Rough figures, taken from calculations and perturbed at random

One N atom in place of a host O atom with substitutional N on the O site as its nearest neighbour in cuprite Cu2O was studied in approximate HSE06, where its binding energy (positive if they attract) (N_O(0) + N_O(0) → N_O–N_O(0)) equals 0.31 eV.
One Sr atom in place of a host Hf atom directly beside the S_O substitutional defect in monoclinic HfO2 was studied in approximate HSE06 (remark: the host may rearrange around Sr_Hf(0)), where its neutral complex dissociation energy equals 3.54 eV.
Mo migration by the interstitial mechanism in SnO (P4/nmm) (tetragonal, charge +2, unpaired electrons: 2) was studied in approximate HSE06 (remark: The search reached its limit of time before it had tried every likely hop, so a lower path is likelier than usual), where its migration barrier (within the (0 0 1) plane) equals 1.31 eV.
The Hf_Ga-Zn_Ga pair in monoclinic Ga2O3 was studied in approximate HSE06, where its binding energy (positive if they attract) (Fermi level at the conduction band's bottom) equals 0.33 eV.
B at a site normally held by Si in the first coordination shell of B substituting for Si in 4H-SiC was studied in approximate HSE06, where its E(-1/-2) − E_VBM equals 0.81 eV.
Substitutional C on the Si site as a nearest neighbour of C at a site normally held by O in α-quartz SiO2 (P3221) was studied in approximate HSE06 (remark: C_O–C_Si(-2) has rearranged away from the named sites), where its 0/-2 ionization level above the VBM equals 6.68 eV.
Ga replacing an Al atom paired with a V_Al vacancy in sapphire (Al2O3) was studied in approximate HSE06 (remark: Ga_Al–v_Al can rearrange into a lower defect), where its 0/-1 level relative to the VBM equals 1.85 eV.
Within approximate HSE06, a nearest-neighbor pair of an extra, interstitial C atom and B replacing a C atom in C (Fd-3m) is found to have a binding energy (positive if they attract) (B_C(-1) + C_i(+1) + h⁺ → B_C–C_i(+1)) of 2.5 eV.
The +2 state of Si atom at an interstitial site in GaP (F-43m) (zinc-blende) was studied in approximate HSE06, where its diffusion barrier (in all three dimensions) equals 1.32 eV.
Within approximate HSE06, a nearest-neighbor pair of a H_i interstitial and Mo in place of one In atom in bixbyite In2O3 is found to have an energy released by the reaction Mo_In(+2) + H_i(+1) → Mo_In–H_i(+3) of -0.84 eV.
The As_Ga-Se_As complex in zinc-blende GaAs was studied in approximate HSE06, where its E_B (neutral) equals 0.87 eV.
Cl substituting for Se in bulk 2H-WSe2 was studied in approximate HSE06 (remark: at or just beyond a band edge in HSE06), where its transition level above valence band (0/-1) equals 1.51 eV.
Within approximate HSE06, the N_O substitutional defect paired with Si occupying one Ga site at nearest-neighbour distance in crystalline InGaZnO4, with Ga and Zn ordered in rows (remark: N_O(+5) may not be converged) is found to have an equilibrium binding energy at the valence band's top of -2.93 eV.
Within approximate r2SCAN, Na migration by the interstitial mechanism in Si (Fd-3m) (diamond-cubic, charge +1) is found to have an activation energy for migration (in all three dimensions) of 0.94 eV.
Within approximate HSE06, Ca migration by the interstitial mechanism in SiGe (F-43m) (ordered zinc-blende, charge +2) is found to have a migration enthalpy (in all three dimensions) of 1.57 eV.
Within approximate HSE06, the O_N-V_N pair in beta-Si3N4 (P63/m) (remark: the host may rearrange around O_N(0)) is found to have an association energy for O_N(0) + v_N(-1) → O_N–v_N(-1) of 1.81 eV.
The interstitial O atom, q = -2 in ZnTe (zinc-blende) was studied in approximate HSE06, where its migration barrier (in all three dimensions) equals 1.85 eV.
P on interstitial sites with charge +5 in wurtzite ZnO was studied in approximate HSE06 (remark: r2SCAN's barrier changed by +0.45 eV from the smaller supercell to the larger, so it may not be converged in the cell's size; In r2SCAN another form that isn't compact lies up to 0.2 eV below the one that the barrier counts from), where its hopping barrier for long-range diffusion (in all three dimensions) equals 2.78 eV.
The Al_Si-O_N complex in sinoite (Si2N2O) was studied in approximate HSE06 (remark: the host may rearrange around Al_Si–O_N(-2)), where its E(0/-2) − E_VBM equals 5.31 eV.
Within approximate HSE06, C on B's site next to a vacancy of B in h-BN (P63/mmc) (remark: v_B can rearrange into a lower defect) is found to have a binding energy (positive if they attract) (C_B(0) + v_B(-1) → C_B–v_B(-1)) of 2.82 eV.
Within approximate r2SCAN, the Ti_Mo-V_Mo pair in Mo (bcc) is found to have an activation energy for migration (in all three dimensions) of 1.64 eV.
Within approximate HSE06, the Ca_Zr-Y_Zr pair in baddeleyite (ZrO2) (remark: the host may rearrange around Ca_Zr–Y_Zr(0); the host may rearrange around Ca_Zr(0)) is found to have a fixed-charge binding energy for Ca_Zr(0) + Y_Zr(0) → Ca_Zr–Y_Zr(0) of 0.92 eV.
Within approximate r2SCAN, Al hopping via vacancies in Au (Fm-3m) (fcc, on Au's site, paired with a vacancy of Au) is found to have a migration barrier (in all three dimensions) of 0.62 eV.
Within approximate HSE06, a complex of substitutional F on the O sublattice and an Al vacancy in rhombohedral LaAlO3 (R-3c) is found to have a binding energy (positive if they attract) (F_O(+1) + v_Al(-3) → F_O–v_Al(-2)) of 1.64 eV.